Calculated results with some random noise added

At the approximate DFT (r2SCAN) level, interstitial Mg diffusion in trigonal GeO2 (space group P3_121) (α-quartz, +2 charge state) shows an Em along [0 0 1] of 0.06 eV.

At the approximate DFT (r2SCAN) level, B migration by the interstitial mechanism in NiSi2 (space group Fm-3m) (fluorite-type) shows a migration barrier at least along [1 0 0] of 0.43 eV.

At the approximate hybrid DFT (HSE06) level, interstitial Ge diffusion in cubic Y2O3 (space group Ia-3) (bixbyite, neutral) shows a barrier to long-range migration in three dimensions of 0.8 eV.

At the approximate DFT (r2SCAN) level, S migration by the interstitial mechanism in BN (space group F-43m) (zinc-blende, charge +2, unpaired electrons: 2) (remark: If the spin changes on the way, to 0 unpaired electrons, the barrier in r2SCAN could be as low as 4.10 eV; If the spin changes on the way, to 0 unpaired electrons, the barrier in HSE06 could be as low as 4.08 eV) shows a barrier to long-range migration in three dimensions of 4.69 eV.

At the approximate DFT (r2SCAN) level, diffusion of O-site N via O vacancies in cubic In2O3 (space group Ia-3) (bixbyite, +1 charge state) shows a barrier to long-range migration in three dimensions of 1.17 eV.

At the approximate DFT (r2SCAN) level, interstitial Sn diffusion in monoclinic HfO2 (space group P2_1/c) (monoclinic, +4 charge state) shows a ΔEm for migration in the (-1 0 2) plane of 2.51 eV.

According to approximate DFT (r2SCAN), interstitial Co diffusion in monoclinic ZrO2 (space group P2_1/c) (monoclinic, +3 charge state, unpaired electrons: 2) (remark: If the spin changes on the way, to 4 unpaired electrons, the barrier in r2SCAN could be as low as 2.93 eV) has a ΔEm for migration in the (1 0 0) plane of 3.18 eV.

According to approximate DFT (r2SCAN), diffusion of Sn-site Hf via Sn vacancies in tetragonal SnO2 (space group P4_2/mnm) (rutile, -4 charge state) (remark: r2SCAN's barrier changed by -0.36 eV from the smaller supercell to the larger, so it may not be converged in the cell's size) has an Em along [0 0 1] of 3.08 eV.

According to approximate DFT (r2SCAN), diffusion of Co-site Re via Co vacancies in hexagonal Co (space group P6_3/mmc) (hcp) has a barrier to long-range migration in three dimensions of 0.81 eV.

According to approximate hybrid DFT (HSE06), interstitial Mg diffusion in cubic ZnTe (space group F-43m) (zinc-blende, +2 charge state) has a barrier to long-range migration in three dimensions of 0.81 eV.

At the approximate hybrid DFT (HSE06) level, Cr migration by the interstitial mechanism in LaAlO3 (space group R-3c) (rhombohedral, charge +2, unpaired electrons: 4) shows a barrier to long-range migration in three dimensions of 1.77 eV.

At the approximate DFT (r2SCAN) level, interstitial Br diffusion in hexagonal Si3N4 (space group P6_3/m) (β-phase, +1 charge state) shows an Em along [0 0 1] of 0.06 eV.

According to approximate DFT (r2SCAN), interstitial N diffusion in cubic Au (space group Fm-3m) (fcc) has a barrier to long-range migration in three dimensions of 0.54 eV.

At the approximate hybrid DFT (HSE06) level, diffusion of O-site F via O vacancies in hexagonal BeO (space group P6_3mc) (wurtzite, +1 charge state) (remark: At the highest saddle the closed shell isn't the lowest electronic state) shows a ΔEm for migration in the (0 0 1) plane of 5.23 eV.

According to approximate DFT (r2SCAN), As migration by the interstitial mechanism in CaF2 (space group Fm-3m) (fluorite-type, charge +3) (remark: 3 of the search's elastic bands or relaxations gave no result, which could hide a lower path; r2SCAN's barrier changed by -0.37 eV from the smaller supercell to the larger, so it may not be converged in the cell's size; The lowest form's or the saddle's largest moves, in the smaller cell and then in HSE06, add up to over 0.8 Å, so HSE06's value is less sure) has a barrier to long-range migration in three dimensions of 2.37 eV.

At the approximate hybrid DFT (HSE06) level, interstitial La diffusion in hexagonal GaN (space group P6_3mc) (wurtzite, +3 charge state) (remark: In r2SCAN a form with the displaced host atom further from the guest, or the host further rearranged, lies up to 0.8 eV below the lowest compact form) shows a ΔEm for migration in the (0 0 1) plane of 0.79 eV.

At the approximate DFT (r2SCAN) level, Sn migration by the vacancy mechanism in Al (space group Fm-3m) (fcc, on Al's site, paired with a vacancy of Al) shows a barrier to long-range migration in three dimensions of 0.59 eV.

At the approximate DFT (r2SCAN) level, diffusion of O-site N via O vacancies in cubic Y3Al5O12 (space group Ia-3d) (garnet, -1 charge state) (remark: At the highest saddle the closed shell isn't the lowest electronic state) shows an Em along [1 -1 -1] of 3.07 eV.

According to approximate DFT (r2SCAN), diffusion of Ag-site Sn via Ag vacancies in cubic Ag (space group Fm-3m) (fcc) has a barrier to long-range migration in three dimensions of 0.43 eV.

At the approximate DFT (r2SCAN) level, interstitial He diffusion in rhombohedral YOF (space group R-3m) (rhombohedral, neutral) shows a ΔEm for migration in the (0 0 1) plane of 1.77 eV.

At the approximate hybrid DFT (HSE06) level, interstitial Ni diffusion in hexagonal AlN (space group P6_3mc) (wurtzite, neutral) shows a ΔEm for migration in the (0 0 1) plane of 0.66 eV.

At the approximate DFT (r2SCAN) level, interstitial Br diffusion in cubic GaSb (space group F-43m) (zinc-blende, -1 charge state) (remark: In r2SCAN, at the highest saddle, a mostly filled level lies 0.26 eV above the host's conduction edge, so with that method's gap the defect may not hold this charge there) shows a barrier to long-range migration in three dimensions of 0.85 eV.

According to approximate DFT (r2SCAN), interstitial Fe diffusion in hexagonal WS2 (space group P6_3/mmc) (bulk 2H, neutral, unpaired electrons: 2) has a ΔEm for migration in the (0 0 1) plane of 0.84 eV.

At the approximate hybrid DFT (HSE06) level, interstitial Sb diffusion in cubic SiC (space group F-43m) (3C, +3 charge state) (remark: r2SCAN's barrier changed by -0.59 eV from the smaller supercell to the larger, so it may not be converged in the cell's size; In r2SCAN a form with the displaced host atom further from the guest, or the host further rearranged, lies up to 0.5 eV below the lowest compact form) shows a barrier to long-range migration in three dimensions of 3.3 eV.